Properties predicted by machine learning (not simulated directly):

Calculations on chalcopyrite BeSiP2 (T = 300 K) with ML-r²SCAN yield a lattice thermal conductivity at a grain size of 100 nm of 31.2 W m⁻¹ K⁻¹.
Calculations on Y4TiGe2O9F6 [#63] (T = 300 K) with ML-r²SCAN yield a lattice thermal conductivity at a grain size of 100 nm of 3.39 W m⁻¹ K⁻¹.